Formula & Method & Remark & Ideal work of separation [J/m^2] \\
\hline
cubic niobium nitride (100)/niobium-germanium (100) & ML-r2SCAN+rVV10 & this method failed a lab check & 2.88 \\